At the ML-HSE06 + SOC level, Si0.59375Ge0.40625/GaAs on GaAs(001) (remark: this method failed a lab check) shows an electron barrier from the first layer into the second of 0.31 eV.
At the ML-r2SCAN meta-GGA level, a-Zn$_{0.43}$Si$_{0.35}$Mg$_{0.22}$O$_{1.35}$ (remark: a learned potential made the glass) shows an estimated gap with tail states of 3.42 eV.
According to ML-r2SCAN meta-GGA, S as a dilute alloying solute in W has a heat of solution from its element of 2.77 eV.
According to ML-r²SCAN+rVV10 with HSE06 band edges, Bi(0001) on CaO(001) (rock salt structure) has an electron barrier of 3.65 eV.
According to ML-r²SCAN+rVV10 with HSE06 band edges, P63/mmc MoS2(0001) on Fd-3m ZnAl2S4(110) has a valence offset (film less substrate) of 1.50 eV.
At the ML model of a dielectric-dependent hybrid + SOC level, the Na$_{0.5}$K$_{0.5}$SbO$_{3}$–BaSnO$_{3}$ heterointerface, coherently strained to (001)-oriented KTaO$_{3}$ (remark: this method failed a lab check) shows a hole barrier from the first layer into the second of 0.06 eV.
At the ML-r2SCAN meta-GGA level, SrPb$_{2}$I$_{6}$ (No. 62) shows a shear modulus of 7.1 GPa.
According to ML-r2SCAN meta-GGA, the NbRh$_{15}$Sb$_{4}$(111) surface (No. 123) has a work function of 4.42 eV.